Estimated by a model fitted to DFT

We ran ML-estimated r2SCAN+rVV10 on Sr<sub>2</sub>PdO<sub>3</sub> (001) covered by Mg (0001) (remark: this method failed a lab check: work of separation) and found that its work of separation W<sub>sep</sub> is 0.97 J m-2.

When Cu<sub>3</sub>TaTe<sub>4</sub> (100) covered by Sr<sub>3</sub>As<sub>4</sub> (110) is calculated with ML-estimated r2SCAN+rVV10, the work of separation W<sub>sep</sub> is 0.91 J m-2.

We ran ML-estimated r2SCAN+rVV10 on Pm-3m NdCd(110) on Immm Sr2PdO3(001) (remark: this method failed a lab check: work of separation) and found that its work of separation W<sub>sep</sub> is 1.47 J m-2.

We ran ML-estimated r2SCAN+rVV10 on Cu(001) on TaN-ended TaN(0001) (ε-TaN structure) (remark: this method has passed no lab check, and failed one on pairs that react) and found that its work of separation W<sub>sep</sub> is 2.31 J m-2.

We ran ML-estimated r2SCAN+rVV10 on BiNbO<sub>4</sub> (110) covered by hexagonal Co (0001) (remark: this method failed a lab check: work of separation) and found that its work of separation W<sub>sep</sub> is 1.72 J m-2.

We ran ML-estimated r2SCAN+rVV10 on Ca (100) covered by Cu (110) and found that its work of separation W<sub>sep</sub> is 2.28 J m-2.

We ran ML-estimated r2SCAN+rVV10 on hexagonal C (0001) covered by Sb<sub>2</sub>Te (0001) and found that its work of separation W<sub>sep</sub> is 0.29 J m-2.

When Ca (111) on top of orthorhombic perovskite-structured NaTaO<sub>3</sub> (120) is calculated with ML-estimated r2SCAN+rVV10 (remark: this method failed a lab check: a work of adhesion's change between two substrates), the work of separation W<sub>sep</sub> is 1.36 J m-2.

When hexagonal MoTe<sub>2</sub> (0001) covered by NiB (010) is calculated with ML-estimated r2SCAN+rVV10 (remark: this method failed a lab check: work of separation), the work of separation W<sub>sep</sub> is 0.97 J m-2.

When SrSb<sub>2</sub>O<sub>6</sub> (11-20) covered by Re (10-10) is calculated with ML-estimated r2SCAN+rVV10 (remark: this method failed a lab check: work of separation), the work of separation W<sub>sep</sub> is 3.03 J m-2.

When Au (111) covered by Ni<sub>2</sub>In<sub>3</sub> (10-10) is calculated with ML-estimated r2SCAN+rVV10, the work of separation W<sub>sep</sub> is 2.31 J m-2.

We ran ML-estimated r2SCAN+rVV10 on Cr<sub>3</sub>C<sub>2</sub> (001) covered by Mo (100) and found that its work of separation W<sub>sep</sub> is 5 J m-2.

When Pm-3m CoGa(110) on Fm-3m RbBr(100) is calculated with ML-estimated r2SCAN+rVV10 (remark: this method failed a lab check: work of separation), the work of separation W<sub>sep</sub> is 0.31 J m-2.

When Ba<sub>2</sub>ZnBi<sub>2</sub> (010) covered by NbGe<sub>2</sub> (10-10) is calculated with ML-estimated r2SCAN+rVV10 (remark: this method failed a lab check: work of separation), the work of separation W<sub>sep</sub> is 1.15 J m-2.

When Ba<sub>2</sub>PCl (10-14) covered by PbTi<sub>3</sub>O<sub>7</sub> (001) is calculated with ML-estimated r2SCAN+rVV10, the work of separation W<sub>sep</sub> is 1.03 J m-2.

When CaNb<sub>2</sub>O<sub>6</sub> (100) covered by TaS<sub>2</sub> (0001) is calculated with ML-estimated r2SCAN+rVV10 (remark: this method failed a lab check: work of separation), the work of separation W<sub>sep</sub> is 0.6 J m-2.

We ran ML-estimated r2SCAN+rVV10 on YH<sub>2</sub> (111) covered by TaMoN (001) and found that its work of separation W<sub>sep</sub> is 2.01 J m-2.

When P63/mmc MnBi(10-10) on F-43m AlSb(110) is calculated with ML-estimated r2SCAN+rVV10 (remark: this method failed a lab check: work of separation), the work of separation W<sub>sep</sub> is 1.25 J m-2.

When Ru<sub>5</sub>Si<sub>3</sub> (010) covered by NbAs (103) is calculated with ML-estimated r2SCAN+rVV10, the work of separation W<sub>sep</sub> is 2.94 J m-2.

When Pnnm CuSe2(001) on I41/amd ScVO4(110) is calculated with ML-estimated r2SCAN+rVV10 (remark: this method failed a lab check: work of separation), the work of separation W<sub>sep</sub> is 0.32 J m-2.

We ran ML-estimated r2SCAN+rVV10 on Pm-3m MgPd(110) on Cmcm ZrSi2(010) and found that its work of separation W<sub>sep</sub> is 2.69 J m-2.

When P6/mmm YSi2(10-10) on Pnma ZrPtGe(001) is calculated with ML-estimated r2SCAN+rVV10, the work of separation W<sub>sep</sub> is 3.03 J m-2.

When Mn<sub>5</sub>Ge<sub>3</sub> (10-10) covered by Pd<sub>3</sub>Sn (111) is calculated with ML-estimated r2SCAN+rVV10, the work of separation W<sub>sep</sub> is 2.57 J m-2.

We ran ML-estimated r2SCAN+rVV10 on SnO<sub>2</sub> (101) covered by HfTe<sub>3</sub> (001) (remark: this method failed a lab check: work of separation) and found that its work of separation W<sub>sep</sub> is 0.45 J m-2.

We ran ML-estimated r2SCAN+rVV10 on Pb (111) on top of orthorhombic perovskite-structured LaScO<sub>3</sub> (001) (remark: this method failed a lab check: a work of adhesion's change between two substrates) and found that its work of separation W<sub>sep</sub> is 0.59 J m-2.

When AuSn (0001) covered by LuIr<sub>2</sub> (111) is calculated with ML-estimated r2SCAN+rVV10, the work of separation W<sub>sep</sub> is 3.08 J m-2.

When Pnma SrCaSn(100) on 4H SiC(11-20) is calculated with ML-estimated r2SCAN+rVV10, the work of separation W<sub>sep</sub> is 1.44 J m-2.

When Zn<sub>3</sub>Mo<sub>2</sub>O<sub>9</sub> (101) covered by W<sub>2</sub>C (111) is calculated with ML-estimated r2SCAN+rVV10 (remark: this method failed a lab check: work of separation), the work of separation W<sub>sep</sub> is 2.03 J m-2.

We ran ML-estimated r2SCAN+rVV10 on Pbam Ca2SnO4(101) on Pbam Pb3O4(100) and found that its work of separation W<sub>sep</sub> is 0.99 J m-2.

When AlInAs<sub>2</sub> (001) [zincblende (100)] covered by cubic ZnS (100) is calculated with ML-estimated r2SCAN+rVV10, the work of separation W<sub>sep</sub> is 0.79 J m-2.

We ran ML-estimated r2SCAN+rVV10 on NbB (010) covered by ZrC (100) and found that its work of separation W<sub>sep</sub> is 5.54 J m-2.

When P4/mmm CoPt(100) on Pnma ThS2(011) is calculated with ML-estimated r2SCAN+rVV10 (remark: this method failed a lab check: work of separation), the work of separation W<sub>sep</sub> is 2.08 J m-2.